Wherever a method is named below, the value is a machine-learned estimate of what it would give, not a calculation or measurement. Some random noise has been added.

The table lists the ML-predicted HSE06 binding energy for a pair of adjacent defects in ZnO comprising an extra N atom between lattice sites and substitutional Cd on the Zn site (remark: all defects neutral) as 0.57 eV.
For the impurity-modified work of separation of the Au(111)/rhombohedral trifluoride-type AlF3(11-20) junction incorporating O at an areal density of 3.6 nm^-2 (remark: this method failed a lab check: a work of adhesion's change between two substrates), ML-predicted r2SCAN+rVV10 yields about 0.4 J/m².
Evaluating the relaxed interfacial work of separation for an overlayer of Cu(001) on TiSi-ended Ti5Si3(0001) (Mn5Si3 structure) with 6.3 atoms/nm² of H at the buried interface (remark: not checked against measurements) with ML-predicted r2SCAN gives 2.2 J/m2.
Result for a single vanadium interstitial attached to a vacancy decorated with one Mg on adjacent substitutional sites in silicon, ML-predicted HSE06 level, trap binding energy (last interstitial only, all species neutral, positive if trapped): 2.6 eV.
